{"compound": "amorphous ZrO2-Bi2O3-TiO2 (molar ratio 68.6:18.3:13)", "method": "ML-r²SCAN+rVV10", "remark": "a learned potential made the glass", "mass density ρm [g/cm³]": 6.43}
{"compound": "amorphous TiO2-Nb2O5-BaO (molar ratio 65.2:12.4:22.5)", "method": "ML-r²SCAN+rVV10", "remark": "a learned potential made the glass", "mass density ρm [g/cm³]": 4.47}
{"compound": "amorphous Hf59Ta22Sc19 oxide", "method": "ML-r²SCAN+rVV10", "remark": "a learned potential made the glass", "mass density ρm [g/cm³]": 8.30}
{"compound": "amorphous Fe72Cu16Si12", "method": "ML-r2SCAN", "remark": "a learned potential made the glass", "mass density ρm [g/cm³]": 7.43}
{"compound": "amorphous W63Ta29Si8", "method": "ML-r2SCAN", "remark": "a learned potential made the glass", "mass density ρm [g/cm³]": 16.55}
{"compound": "amorphous BaO-HfO2-La2O3 (molar ratio 61.2:29.5:9.3)", "method": "ML-r²SCAN+rVV10", "remark": "a learned potential made the glass", "mass density ρm [g/cm³]": 6.36}
{"compound": "amorphous Al70W30", "method": "ML-r2SCAN", "remark": "a learned potential made the glass", "mass density ρm [g/cm³]": 7.90}
{"compound": "amorphous Fe52Co32Hf16", "method": "ML-r2SCAN", "remark": "a learned potential made the glass", "mass density ρm [g/cm³]": 9.74}
{"compound": "amorphous Mg0.74Zr0.26O0.95N0.21", "method": "ML-r²SCAN+rVV10", "remark": "a learned potential made the glass", "mass density ρm [g/cm³]": 3.78}
{"compound": "amorphous Te35Mg33Sb32", "method": "ML-r²SCAN+rVV10", "remark": "a learned potential made the glass", "mass density ρm [g/cm³]": 4.98}
{"compound": "amorphous Si85W10Al5 oxynitride with 40% N", "method": "ML-r²SCAN+rVV10", "remark": "a learned potential made the glass", "mass density ρm [g/cm³]": 3.32}
{"compound": "amorphous Al2O3-HfO2-GeO2 (molar ratio 24.2:39.8:36)", "method": "ML-r²SCAN+rVV10", "remark": "a learned potential made the glass", "mass density ρm [g/cm³]": 5.78}
{"compound": "amorphous Ta81W19 oxide", "method": "ML-r²SCAN+rVV10", "remark": "a learned potential made the glass", "mass density ρm [g/cm³]": 6.97}
{"compound": "amorphous Te47Ge33Sb20", "method": "ML-r²SCAN+rVV10", "remark": "a learned potential made the glass", "mass density ρm [g/cm³]": 5.67}
{"compound": "amorphous Si0.72Hf0.28O0.48N1.01", "method": "ML-r²SCAN+rVV10", "remark": "a learned potential made the glass", "mass density ρm [g/cm³]": 5.03}
{"compound": "amorphous Al0.87Ba0.13O1.12N0.21", "method": "ML-r²SCAN+rVV10", "remark": "a learned potential made the glass", "mass density ρm [g/cm³]": 3.52}